Machine-learning estimates

V3Fe3Ge2Ru8 (Pmmm); ML-DFT (r2SCAN); electrical resistivity at 300 K: 38.0 μΩ·cm
yttrium hafnium cadmium nitride (Y7Hf30Cd2N8) (Imma); ML-DFT (r2SCAN); electrical resistivity at 300 K: 127 μΩ·cm
CaIn2Sn (C2/m); ML-PBEsol+SOC; electrical resistivity at 300 K: 33.0 μΩ·cm
nickel monocarbide (Fm-3m); ML-DFT (r2SCAN); electrical resistivity at 300 K: 17.4 μΩ·cm